A fitted model's guesses for known or invented materials (not first-principles results).

| compound | method | remark | result |
|---|---|---|---|
| In0.375Al0.0625Ga0.5625As0.25P0.75–Al0.3125Ga0.6875As0.625P0.25Sb0.125 heterointerface, pseudomorphic on GaAs(001) | ML-HSE06 with spin–orbit coupling | this method failed a lab check | valence band offset of In0.375Al0.0625Ga0.5625As0.25P0.75 with respect to Al0.3125Ga0.6875As0.625P0.25Sb0.125 -0.3 eV |
| InGaAs (12.5% In)–In0.5Al0.5As0.875Sb0.125 heterointerface, pseudomorphic on ZnSe0.3125Te0.6875(110) | ML-HSE06 with spin–orbit coupling | this method failed a lab check | valence band offset of In0.125Ga0.875As with respect to In0.5Al0.5As0.875Sb0.125 0.2 eV |
| ZnCdSe (18.75% Zn)–AlP heterointerface, pseudomorphic on InP(110) | ML-HSE06 with spin–orbit coupling | this method failed a lab check | valence band offset of Zn0.1875Cd0.8125Se with respect to AlP -0.2 eV |
| AlAsSb (62.5% Sb)–InAsP (62.5% P) heterointerface, pseudomorphic on InP(001) | ML-HSE06 with spin–orbit coupling | this method failed a lab check | valence band offset of AlAs0.375Sb0.625 with respect to InAs0.375P0.625 0.3 eV |
| AlGaAs (18.75% Al)–GaP heterointerface, pseudomorphic on AlAs(001) | ML-HSE06 with spin–orbit coupling | this method failed a lab check | valence band offset of Al0.1875Ga0.8125As with respect to GaP 0.2 eV |
| GeSn (9.375% Sn)–GaAsP (6.25% P) heterointerface, pseudomorphic on In0.25Ga0.75As(001) | ML-HSE06 with spin–orbit coupling | this method failed a lab check | valence band offset of Ge0.90625Sn0.09375 with respect to GaAs0.9375P0.0625 0.6 eV |
| In0.5Ga0.5P/In0.1875Al0.25Ga0.5625As on GaAs(001) | ML-HSE06 with spin–orbit coupling | this method failed a lab check | valence band offset of In0.5Ga0.5P with respect to In0.1875Al0.25Ga0.5625As -0.4 eV |
| Ge/In0.5625Ga0.4375P on Ge(001) | ML-HSE06 with spin–orbit coupling | this method failed a lab check | valence band offset of Ge with respect to In0.5625Ga0.4375P 0.9 eV |
| AlGaN (12.5% Al)–InGaN (25% In) heterointerface, pseudomorphic on ZnO(0001) | ML-HSE06 with spin–orbit coupling | this method failed a lab check | valence band offset of Al0.125Ga0.875N with respect to In0.25Ga0.75N -0.3 eV |
| Mg0.0625Zn0.9375O/Mg0.1875Zn0.8125O on In0.25Al0.75N(0001) | ML-HSE06 with spin–orbit coupling | this method failed a lab check | valence band offset of Mg0.0625Zn0.9375O with respect to Mg0.1875Zn0.8125O 0.1 eV |
| In0.75Al0.1875Ga0.0625As–In0.4375Al0.5Ga0.0625As heterointerface, pseudomorphic on GaSb(001) | ML-HSE06 with spin–orbit coupling | this method failed a lab check | valence band offset of In0.75Al0.1875Ga0.0625As with respect to In0.4375Al0.5Ga0.0625As 0.1 eV |
| AlAs/GaAs0.125P0.875 on InP(001) | ML-HSE06 with spin–orbit coupling | this method failed a lab check | valence band offset of AlAs with respect to GaAs0.125P0.875 -0.4 eV |